Estimated by a model fitted to DFT

{"compound": "zinc-blende GaSb", "system": "nearest-neighbor pair of sulfur substituting for antimony and magnesium on the gallium site", "method": "ML-predicted HSE06", "energy gain upon Mg_Ga(-1) + S_Sb(+1) → Mg_Ga–S_Sb(0) [eV]": 0.86}
{"compound": "beta-Si3N4", "space_group": "P63/m", "system": "single Mg atom replacing Si and one Na atom in place of a host Si atom on neighbouring sites", "method": "surrogate HSE06", "remark": "shallow levels aren't counted", "+1/0 ionization level above the VBM [eV]": 0.46}
{"compound": "germanium", "system": "Ti on Ge's site next to interstitial Mn", "method": "surrogate HSE06", "binding energy (Fermi level at mid-gap) [eV]": 0.44}
{"compound": "anatase TiO2", "space_group": "I41/amd", "system": "Li on Ti's site next to Nb on Ti's site", "method": "ML-estimated HSE06", "remark": "shallow levels aren't counted", "transition level above valence band (+1/0) [eV]": 1.22}
{"compound": "bulk hexagonal BN", "system": "1NN complex of Y at a site normally held by B with the Si_B substitutional defect", "method": "ML-estimated HSE06", "binding energy (positive if they attract) (Fermi level at the valence band's top) [eV]": -0.16}
{"compound": "Hf0.5Zr0.5O2 in hafnia's polar orthorhombic form, with Hf and Zr in alternate (001) planes", "system": "single Na interstitial with W on the Hf sublattice as its nearest neighbour", "method": "ML-HSE06", "charge-neutral pair binding energy [eV]": 1.02}
{"compound": "La2O3", "system": "interstitial P in the +1 charge state, hexagonal", "method": "ML-estimated HSE06", "activation energy for migration [eV]": 1.17}
{"compound": "wurtzite GaN", "system": "complex of F substituting for N and a single N interstitial at nearest-neighbour separation", "method": "ML-HSE06", "association energy for F_N(+2) + N_i(0) → F_N–N_i(+2) [eV]": 0.75}